Estimated by a model fitted to DFT

Crystal & Symmetry & System & Theory & Remark & Result \\
\hline
zinc-blende silicon carbide & - & Be_C-Cl_i associate & ML-estimated HSE06 & - & E_bind (positive = bound) for Be_C⁰ + Cl_i¹⁺ → (Be_C-Cl_i)¹⁺ 2.3 eV \\
HZO (HfZrO4) & Pc, #7 & La_Zr-Zr_O associate, modeled as an ordered alloy & ML-predicted HSE06 & shallow levels aren't counted & E(6+/5+) - E_VBM 0.32 eV \\
monoclinic HfO2 & P21/c & interstitial Cr next to interstitial Fe & ML-predicted HSE06 & - & E_bind (positive = bound) for Fermi level at the host's own trapped hole's level -3.12 eV \\
aluminum nitride (AlN) & - & Re_Al-Li_i associate & surrogate HSE06 & - & E_bind (positive = bound) for n-type limit, EF = Ec 1.43 eV \\
zinc-blende ZnS & F-43m, #216 & diffusion of S-site N via S vacancies, charge state -1 & ML-estimated HSE06 & - & migration barrier 2.75 eV \\
cuprous oxide (Cu2O) & Pn-3m, #224 & Na_Cu-Mn_i associate & ML-HSE06 & - & E_bind (positive = bound) for Na_Cu⁰ + Mn_i⁰ → (Na_Cu-Mn_i)⁰ 0.19 eV \\
gallium nitride (GaN) & - & In_Ga-V_N associate & ML-estimated HSE06 & shallow levels aren't counted & acceptor ionization energy (0/1−) 3.19 eV \\
monoclinic gallium oxide & - & Fe_Ga-Ti_Ga associate & ML-HSE06 & shallow levels aren't counted & E(2+/1+) - E_VBM 0.35 eV \\
silicon (Si) & - & Co_i-Co_i associate & estimated HSE06 & - & E_bind (positive = bound) for EF = Ev + Eg/2 -0.26 eV \\
zinc-blende SiGe & F-43m & interstitial C next to interstitial Na, an ordered alloy & ML-estimated HSE06 & - & E_bind (positive = bound) for n-type limit, EF = Ec 1.29 eV \\
germanium (Ge) & - & Ga_Ge-Zr_Ge associate & surrogate HSE06 & - & E_bind (positive = bound) for Ga_Ge¹⁻ + Zr_Ge⁰ → (Ga_Ge-Zr_Ge)¹⁻ -0.03 eV \\
A-lanthanum oxide & - & C_O-Sr_La associate & ML-predicted HSE06 & shallow levels aren't counted & donor ionization energy (1+/0) 2.1 eV \\
β-silicon nitride & P63/m, #176 & B_Si-K_Si associate & ML-HSE06 & shallow levels aren't counted & E(1+/0) - E_VBM 0.57 eV \\
α-alumina & - & Ge_Al-Re_Al associate & ML-HSE06 & - & E_bind (positive = bound) for EF = Ev + Eg/2 -0.34 eV \\
wurtzite ZnO & P63mc & Ag on Zn's site next to Cu on Zn's site & surrogate HSE06 & - & E_bind (positive = bound) for Ag_Zn¹⁺ + Cu_Zn⁰ → (Ag_Zn-Cu_Zn)¹⁺ 0.25 eV \\
orthorhombic disilicon dinitride oxide & Cmc21, #36 & diffusion of N-site Te via N vacancies, charge state +2 & ML-r²SCAN & - & migration barrier 4.37 eV \\
wurtzite beryllium oxide & P63mc, #186 & Pt diffusing interstitially, charge state +2 & ML-estimated r²SCAN & - & migration barrier 1.53 eV \\
2H-tungsten disulfide & - & Sn_W-Ni_i associate & ML-HSE06 & shallow levels aren't counted & acceptor ionization energy (0/1−) 0.21 eV \\
hexagonal boron nitride & - & Ta_B-F_i associate & ML-estimated HSE06 & - & E_bind (positive = bound) for neutral pair from neutral constituents 4.67 eV \\
2H-MoS2 & P63/mmc & vacancy of S next to interstitial Co & estimated HSE06 & - & E_bind (positive = bound) for V_S¹⁻ + Co_i¹⁺ → (V_S-Co_i)⁰ 1.21 eV \\
cubic scandium oxide & - & Cd_Sc-Ga_Sc associate & ML-estimated HSE06 & shallow levels aren't counted & acceptor ionization energy (0/1−) 1.11 eV \\
zinc-blende InP & F-43m & Be on In's site next to interstitial Be & ML-predicted HSE06 & - & E_bind (positive = bound) for neutral pair from neutral constituents 2.49 eV \\
monoclinic zirconia & P21/c, #14 & Co_i-O_i associate & surrogate HSE06 & shallow levels aren't counted & E(2+/0) - E_VBM 1.94 eV \\
zinc-blende GaAs & F-43m & Sn on Ga's site next to interstitial Li & ML-estimated HSE06 & shallow levels aren't counted & E(2+/0) - E_VBM 1.21 eV \\
rock-salt tantalum carbide & Fm-3m, #225 & F diffusing interstitially & ML-r²SCAN & - & migration barrier 1.28 eV \\
IGZO (InGaZnO4) & P2/m, #10 & Sb_In-Sn_In associate, modeled as an ordered alloy & ML-predicted HSE06 & - & E_bind (positive = bound) for Sb_In²⁺ + Sn_In¹⁺ → (Sb_In-Sn_In)³⁺ -0.68 eV \\
α-quartz SiO2 & P3221 & I on O's site next to Zr on Si's site & ML-predicted HSE06 & shallow levels aren't counted & acceptor ionization energy (0/1−) 6.99 eV \\
α-quartz germanium dioxide & P3121, #152 & Cl_O-Nb_Ge associate & surrogate HSE06 & - & E_bind (positive = bound) for Cl_O¹⁺ + Nb_Ge⁰ → (Cl_O-Nb_Ge)¹⁺ 0.45 eV \\